# Values estimated by a neural network for materials that may not exist

With ML-HSE06, we obtain for SrHg(SO4)2 (space group No. 147) an estimated electronic band gap of 4.44 eV.